# Machine-learning estimates for materials that may not exist (not first-principles results)

[ML-r2SCAN+rVV10] Rb2TlNpCl6 [Fm-3m, #225]: hole density of states mass = 17 m_e
[ML-r2SCAN+U] BOF [Pnma, #62]: hole density of states mass = 9 m_e
[ML-r2SCAN+rVV10] C19H21LaO3 [P1, #1]: hole density of states mass = 9 m_e
[ML-r2SCAN+rVV10] ZnCd2Se2S [P-3m1, #164]: hole density of states mass = 2.0 m_e
[ML-r2SCAN+U] Mg2MnZn2InF13 [P-1]: hole density of states mass = 15 m_e
[ML-r2SCAN] CsNa2Hf6N9 [C2/m, #12]: hole density of states mass = 2.2 m_e
[ML-r2SCAN+rVV10] Tl6V4S25 [C2/c, #15]: hole density of states mass = 6 m_e
[ML-r2SCAN] Cs3Al(NbO4)2 [R-3m, #166]: hole density of states mass = 12 m_e
[ML-r2SCAN+rVV10] Cs2CaPaS4 [P2/m, #10]: hole density of states mass = 12 m_e
[ML-r2SCAN+rVV10] K2TcOCl5 [Pnma, #62]: hole density of states mass = 10 m_e
[ML-r2SCAN] Rb3GeF7 [Cm, #8]: hole density of states mass = 19 m_e
[ML-r2SCAN+rVV10] Cd4SbAsCl2 [P2/m, #10]: hole density of states mass = 0.9 m_e